Predictions of a model fitted to DFT for possibly hypothetical materials:

YWSeS<sub>3</sub> (Cc, no. 9), temperature: 300 K | ML-r2SCAN+rVV10 | κ<sub>L</sub> (isotopically pure) 3.13 W/m-K
CaCl<sub>2</sub>(110) [Pnnm] deposited on BaGeF<sub>6</sub>(11-20) [R-3m] | ML-r2SCAN+rVV10 (remark: this method failed a lab check) | work of separation per unit area 0.42 J/m²
Y<sub>2</sub>Rh<sub>2</sub>Zn (Immm, no. 71), Zn_Rh + Rh_Zn antisite pair, charge: 0 | ML-r2SCAN meta-GGA | total energy change on exchanging the positions of two nearby atoms 0.82 eV
Fe<sub>3</sub>Se (I-4, no. 82), Fe_Se + Se_Fe antisite pair, charge: 0 | ML-r2SCAN meta-GGA | total energy change on exchanging the positions of two nearby atoms 2.07 eV